Estimated by a model fitted to DFT

formula	case	functional	migration barrier [eV]
rock salt MgO	chlorine hopping between interstitial positions, charge state +1	ML-predicted r2SCAN	1.62
3C-SiC	vacancy-assisted diffusion of substitutional potassium on silicon sites, charge state +1	surrogate HSE06	5.18
monoclinic ZrO2	palladium hopping between interstitial positions, charge state +4	ML-predicted HSE06	3.24